A fitted model's guesses

When the rubidium thallium fluoride RbTl2F8 in C2/m, #12 is calculated with ML-r²SCAN shifted to the HSE06 gap, the direct absorption at 589 nm is 0 per μm.
When ordered Hf0.75Ti0.25Si in Pm, #6 is calculated with ML-DFT (r2SCAN), the unscreened plasma energy of free electrons is 2.7 eV.
We ran ML-DFT (r2SCAN) on the molybdenum phosphide MoP in P6_3/mmc, #194 and found that its unscreened plasma energy of free electrons is 5.4 eV.
When the CuAl2(101) [I4/mcm]/GdNbO4(010) [C2/c] interface is calculated with ML-r²SCAN+rVV10 with HSE06 band edges (remark: this method failed a lab check; 4f levels left out), the hole barrier is 4.7 eV.